A machine-learned model estimated all of the following values to approximate the stated functional; they are not calculations or measurements. Some random noise has been added.

Evaluating the stepwise interstitial binding energy for interstitial Ti bound to a monovacancy with three Te substituted in its first shell in silicon (remark: all defects neutral) with ML-estimated HSE06 gives about 1.1 eV.
Within ML-estimated HSE06, the defect binding energy (pair and separate parts all uncharged, positive means bound) for the nearest-neighbour configuration of the Au_Si substitutional defect and interstitial Zn in SiGe, ordered as zinc blende (the real alloy is random) comes to about 1.78 eV.
The predicted pair binding strength (energy by which the neutral pair lies below its separate neutral constituents) for a single Cr atom replacing Ge immediately neighbouring a single Li interstitial in SiGe, ordered as zinc blende (the real alloy is random), using ML-estimated HSE06, is 1.5 eV.
Turning to a single C interstitial in the first coordination shell of the W_i defect in Ge (Fd-3m), the ML-estimated HSE06 pair binding energy (energy of the isolated neutral defects minus that of the neutral pair) amounts to about 1.95 eV.
Checked the ML-estimated HSE06 overall binding energy for a vacancy decorated with two C and one Zn on adjacent substitutional sites in silicon (remark: all defects neutral) and got 2.7 eV.
Entry for an extra Cu atom between lattice sites at the boundary between Si(110) and a film of NbGe2 (remark: an idealized interface): ML-estimated r2SCAN segregation energy = about -2.1 eV.
Within ML-estimated HSE06, the defect-defect binding energy for the nearest-neighbour configuration of substitutional O on the N site and Ge on the B sublattice in BN (F-43m) (remark: all defects neutral) comes to about 1.4 eV.
In this work, the neutral complex binding energy for one Se atom in place of a host Ge atom and the Cr_i defect in adjacent positions in the germanium lattice at the ML-estimated HSE06 level is 1.17 eV.
For an overlayer of V(110) on K-ended KMgF3(001) (cubic perovskite structure) with a sheet density of 8.5e14 Cl atoms per cm² at the buried interface (remark: this method failed a lab check: a work of adhesion's change between two substrates), ML-estimated r2SCAN+rVV10 gives the work of adhesion (energy per area to part the interface into relaxed surfaces, leaving the impurity where the energy is lower) as 0.31 J/m2.
What does ML-estimated r2SCAN give for the segregation energy (minimum dopant energy over interface sites minus its energy within the semiconductor) of the Bi-on-Ge substitution sitting between the VGe2 film and the Ge(110) surface (remark: an idealized interface)? -1.4 eV.
Result for the Mn interstitial immediately neighbouring S at a site normally held by O in Al2O3 (C2/m), ML-estimated HSE06 level, neutral binding energy (referenced to the two isolated neutral defects, positive if pairing is favoured): 0.68 eV.
Here the bulk-to-interface segregation energy for interstitial Na where TiB2 meets Si(111) (remark: an idealized interface) is given by ML-estimated r2SCAN as -0.4 eV.
Question: For Zn on the In sublattice in the first coordination shell of an extra Zr atom between lattice sites in bixbyite In2O3, what is the pairing energy (isolated neutral defects minus neutral pair, positive if bound) in ML-estimated HSE06? Answer: 3.6 eV.
Property: neutral-pair binding energy (positive when the pair is more stable than its separate neutral parts); system: the 1NN complex of La on the W sublattice with the Cr adatom in monolayer WSe2; ML-estimated HSE06 value: about 2.2 eV.
Property: overall cluster binding energy (all species neutral, positive when more stable than the fully separated parts); system: a vacant site bordered by one Sn and three Al in substitutional positions in germanium; ML-estimated HSE06 value: 2.0 eV.
In the case of the Pt(111)/wurtzite-type ZnO(10-10) interface after the addition of 7.0 atoms of F per square nanometre (remark: this method failed a lab check: a work of adhesion's change between two substrates), the work of separation after relaxation from ML-estimated r2SCAN+rVV10 is 1.2 J/m².
With exchange and correlation described by ML-estimated r2SCAN+rVV10, the work of separation for SnO2-ended BaSnO3(001) (cubic perovskite structure) covered first with a sheet density of 9.3e14 H atoms per cm² and then with Tl(0001) (remark: this method failed a lab check: a work of adhesion's change between two substrates) is about 0.6 J/m2.
